Estimates from a network trained on simulations for materials that may not exist (not first-principles results):

ML-HSE06 + spin-orbit coupling gives In0.125Al0.875As0.625Sb0.375/In0.25Al0.4375Ga0.3125As0.0625Sb0.9375 on MgTe(110) (remark: this method failed a lab check) a hole barrier from In<sub>0.125</sub>Al<sub>0.875</sub>As<sub>0.625</sub>Sb<sub>0.375</sub> into In<sub>0.25</sub>Al<sub>0.4375</sub>Ga<sub>0.3125</sub>As<sub>0.0625</sub>Sb<sub>0.9375</sub> of -0.3 eV.

ML-HSE06 + spin-orbit coupling gives the In<sub>0.8125</sub>Ga<sub>0.1875</sub>As<sub>0.4375</sub>P<sub>0.5625</sub>/In<sub>0.5625</sub>Al<sub>0.3125</sub>Ga<sub>0.125</sub>P heterojunction grown on AlAs<sub>0.9375</sub>P<sub>0.0625</sub>(001) (remark: this method failed a lab check) a hole barrier from In<sub>0.8125</sub>Ga<sub>0.1875</sub>As<sub>0.4375</sub>P<sub>0.5625</sub> into In<sub>0.5625</sub>Al<sub>0.3125</sub>Ga<sub>0.125</sub>P of 0.6 eV.

ML-HSE06 + spin-orbit coupling gives the In<sub>0.5625</sub>Ga<sub>0.4375</sub>As/In<sub>0.5</sub>Al<sub>0.25</sub>Ga<sub>0.25</sub>P heterojunction grown on In<sub>0.5625</sub>Al<sub>0.4375</sub>As(001) (remark: this method failed a lab check) a hole barrier from In<sub>0.5625</sub>Ga<sub>0.4375</sub>As into In<sub>0.5</sub>Al<sub>0.25</sub>Ga<sub>0.25</sub>P of 0.4 eV.

ML-HSE06 + spin-orbit coupling gives the In<sub>0.125</sub>Al<sub>0.875</sub>P/GaP heterojunction grown on GaSb(001) (remark: this method failed a lab check) a hole barrier from In<sub>0.125</sub>Al<sub>0.875</sub>P into GaP of -0.5 eV.

ML-HSE06 + spin-orbit coupling predicts that GaSb/GaAs0.5625Sb0.4375 on AlP(001) (remark: this method failed a lab check) has a hole barrier from GaSb into GaAs<sub>0.5625</sub>Sb<sub>0.4375</sub> of 0.6 eV.

ML-HSE06 + spin-orbit coupling predicts that the Si<sub>0.375</sub>Ge<sub>0.59375</sub>Sn<sub>0.03125</sub>/GaAs<sub>0.9375</sub>Sb<sub>0.0625</sub> heterojunction grown on InP(001) (remark: this method failed a lab check) has a hole barrier from Si<sub>0.375</sub>Ge<sub>0.59375</sub>Sn<sub>0.03125</sub> into GaAs<sub>0.9375</sub>Sb<sub>0.0625</sub> of 0.2 eV.

ML-HSE06 + spin-orbit coupling gives the Al<sub>0.5625</sub>Ga<sub>0.4375</sub>As/In<sub>0.125</sub>Al<sub>0.5625</sub>Ga<sub>0.3125</sub>As<sub>0.4375</sub>Sb<sub>0.5625</sub> heterojunction grown on GaAs(001) (remark: this method failed a lab check) a hole barrier from Al<sub>0.5625</sub>Ga<sub>0.4375</sub>As into In<sub>0.125</sub>Al<sub>0.5625</sub>Ga<sub>0.3125</sub>As<sub>0.4375</sub>Sb<sub>0.5625</sub> of -0.9 eV.

ML-HSE06 + spin-orbit coupling predicts that the In<sub>0.25</sub>Al<sub>0.75</sub>P/Cd<sub>0.1875</sub>Mg<sub>0.8125</sub>S heterojunction grown on GaAs(001) (remark: this method failed a lab check) has a hole barrier from In<sub>0.25</sub>Al<sub>0.75</sub>P into Cd<sub>0.1875</sub>Mg<sub>0.8125</sub>S of 1.6 eV.

ML-HSE06 + spin-orbit coupling predicts that the In<sub>0.5625</sub>Ga<sub>0.4375</sub>As/GaSb heterojunction grown on InP(110) (remark: this method failed a lab check) has a hole barrier from In<sub>0.5625</sub>Ga<sub>0.4375</sub>As into GaSb of -0.9 eV.

ML-HSE06 + spin-orbit coupling predicts that the In<sub>0.5625</sub>Al<sub>0.125</sub>Ga<sub>0.3125</sub>P/In<sub>0.9375</sub>Ga<sub>0.0625</sub>As<sub>0.75</sub>P<sub>0.25</sub> heterojunction grown on Al<sub>0.25</sub>Ga<sub>0.75</sub>As(001) (remark: this method failed a lab check) has a hole barrier from In<sub>0.5625</sub>Al<sub>0.125</sub>Ga<sub>0.3125</sub>P into In<sub>0.9375</sub>Ga<sub>0.0625</sub>As<sub>0.75</sub>P<sub>0.25</sub> of -0.7 eV.

ML-HSE06 + spin-orbit coupling predicts that the In<sub>0.5625</sub>Al<sub>0.4375</sub>As/In<sub>0.375</sub>Al<sub>0.625</sub>As<sub>0.8125</sub>Sb<sub>0.1875</sub> heterojunction grown on GaSb(001) (remark: this method failed a lab check) has a hole barrier from In<sub>0.5625</sub>Al<sub>0.4375</sub>As into In<sub>0.375</sub>Al<sub>0.625</sub>As<sub>0.8125</sub>Sb<sub>0.1875</sub> of -0.1 eV.

ML-HSE06 + spin-orbit coupling predicts that Ge0.875Sn0.125/GaAs0.875P0.125 on GaAs(001) (remark: this method failed a lab check) has a hole barrier from Ge<sub>0.875</sub>Sn<sub>0.125</sub> into GaAs<sub>0.875</sub>P<sub>0.125</sub> of 0.9 eV.

ML-HSE06 + spin-orbit coupling gives the Si<sub>0.9375</sub>Sn<sub>0.0625</sub>/Si<sub>0.875</sub>Ge<sub>0.125</sub> heterojunction grown on AlAs<sub>0.75</sub>P<sub>0.25</sub>(110) (remark: this method failed a lab check) a hole barrier from Si<sub>0.9375</sub>Sn<sub>0.0625</sub> into Si<sub>0.875</sub>Ge<sub>0.125</sub> of 0.0 eV.

ML-HSE06 + spin-orbit coupling gives the Hg<sub>0.3125</sub>Zn<sub>0.6875</sub>S/Al<sub>0.9375</sub>Ga<sub>0.0625</sub>As heterojunction grown on Al<sub>0.8125</sub>Ga<sub>0.1875</sub>P(001) (remark: this method failed a lab check) a hole barrier from Hg<sub>0.3125</sub>Zn<sub>0.6875</sub>S into Al<sub>0.9375</sub>Ga<sub>0.0625</sub>As of -0.9 eV.

ML-HSE06 + spin-orbit coupling predicts that the GaAs<sub>0.875</sub>P<sub>0.125</sub>/In<sub>0.4375</sub>Al<sub>0.1875</sub>Ga<sub>0.375</sub>As heterojunction grown on GaAs(001) (remark: this method failed a lab check) has a hole barrier from GaAs<sub>0.875</sub>P<sub>0.125</sub> into In<sub>0.4375</sub>Al<sub>0.1875</sub>Ga<sub>0.375</sub>As of -0.1 eV.

ML-HSE06 + spin-orbit coupling predicts that the In<sub>0.5625</sub>Al<sub>0.4375</sub>As/Zn<sub>0.625</sub>Mg<sub>0.375</sub>Te heterojunction grown on Hg<sub>0.25</sub>Mg<sub>0.75</sub>Se(001) (remark: this method failed a lab check) has a hole barrier from In<sub>0.5625</sub>Al<sub>0.4375</sub>As into Zn<sub>0.625</sub>Mg<sub>0.375</sub>Te of 0.0 eV.

ML-HSE06 + spin-orbit coupling predicts that the Si<sub>0.75</sub>Ge<sub>0.125</sub>Sn<sub>0.125</sub>/Si<sub>0.6875</sub>Ge<sub>0.3125</sub> heterojunction grown on Si<sub>0.75</sub>Ge<sub>0.25</sub>(001) (remark: this method failed a lab check) has a hole barrier from Si<sub>0.75</sub>Ge<sub>0.125</sub>Sn<sub>0.125</sub> into Si<sub>0.6875</sub>Ge<sub>0.3125</sub> of 0.3 eV.

ML-HSE06 + spin-orbit coupling gives the In<sub>0.4375</sub>Al<sub>0.5625</sub>As/In<sub>0.8125</sub>Al<sub>0.1875</sub>As<sub>0.6875</sub>P<sub>0.3125</sub> heterojunction grown on GaP(001) (remark: this method failed a lab check) a hole barrier from In<sub>0.4375</sub>Al<sub>0.5625</sub>As into In<sub>0.8125</sub>Al<sub>0.1875</sub>As<sub>0.6875</sub>P<sub>0.3125</sub> of -0.1 eV.

ML-HSE06 + spin-orbit coupling gives the In<sub>0.4375</sub>Al<sub>0.5625</sub>As<sub>0.25</sub>Sb<sub>0.75</sub>/InAs<sub>0.875</sub>Sb<sub>0.125</sub> heterojunction grown on InAs<sub>0.8125</sub>Sb<sub>0.1875</sub>(110) (remark: this method failed a lab check) a hole barrier from In<sub>0.4375</sub>Al<sub>0.5625</sub>As<sub>0.25</sub>Sb<sub>0.75</sub> into InAs<sub>0.875</sub>Sb<sub>0.125</sub> of 0.2 eV.

ML-HSE06 + spin-orbit coupling gives the In<sub>0.5625</sub>Al<sub>0.1875</sub>Ga<sub>0.25</sub>As/In<sub>0.5</sub>Al<sub>0.5</sub>As<sub>0.5625</sub>Sb<sub>0.4375</sub> heterojunction grown on In<sub>0.75</sub>Al<sub>0.25</sub>As(001) (remark: this method failed a lab check) a hole barrier from In<sub>0.5625</sub>Al<sub>0.1875</sub>Ga<sub>0.25</sub>As into In<sub>0.5</sub>Al<sub>0.5</sub>As<sub>0.5625</sub>Sb<sub>0.4375</sub> of -0.3 eV.

ML-HSE06 + spin-orbit coupling predicts that the Al<sub>0.4375</sub>Ga<sub>0.5625</sub>As/In<sub>0.375</sub>Al<sub>0.625</sub>P heterojunction grown on InP(001) (remark: this method failed a lab check) has a hole barrier from Al<sub>0.4375</sub>Ga<sub>0.5625</sub>As into In<sub>0.375</sub>Al<sub>0.625</sub>P of 0.5 eV.

ML-HSE06 + spin-orbit coupling predicts that the Zn<sub>0.125</sub>Cd<sub>0.875</sub>S<sub>0.5625</sub>Te<sub>0.4375</sub>/In<sub>0.25</sub>Al<sub>0.75</sub>As<sub>0.625</sub>Sb<sub>0.375</sub> heterojunction grown on In<sub>0.875</sub>Al<sub>0.125</sub>As(001) (remark: this method failed a lab check) has a hole barrier from Zn<sub>0.125</sub>Cd<sub>0.875</sub>S<sub>0.5625</sub>Te<sub>0.4375</sub> into In<sub>0.25</sub>Al<sub>0.75</sub>As<sub>0.625</sub>Sb<sub>0.375</sub> of -0.6 eV.

ML-HSE06 + spin-orbit coupling predicts that the Zn<sub>0.5625</sub>Cd<sub>0.4375</sub>Se/GaSb heterojunction grown on GaSb(001) (remark: this method failed a lab check) has a hole barrier from Zn<sub>0.5625</sub>Cd<sub>0.4375</sub>Se into GaSb of -1.3 eV.

ML-HSE06 + spin-orbit coupling predicts that the Zn<sub>0.4375</sub>Cd<sub>0.5625</sub>Se/Hg<sub>0.25</sub>Mg<sub>0.75</sub>Se heterojunction grown on InP(001) (remark: this method failed a lab check) has a hole barrier from Zn<sub>0.4375</sub>Cd<sub>0.5625</sub>Se into Hg<sub>0.25</sub>Mg<sub>0.75</sub>Se of 0.3 eV.